## a-Al0.4Si0.32Y0.28O1.66
ML-r2SCAN+rVV10 results
remark: a learned potential made the glass
formation energy: -3.33 eV/atom

## Al2PdNi3 in P4/mmm
ML-r2SCAN meta-GGA results
shear modulus: 75 GPa

## amorphous Sr47Hf27Ta26 oxide
ML-r2SCAN+rVV10 results
remark: a learned potential made the glass
Young's modulus: 78 GPa

## Co4ThCaB4 in P-3m1
ML-r2SCAN meta-GGA results
predicted band gap: 0.00 eV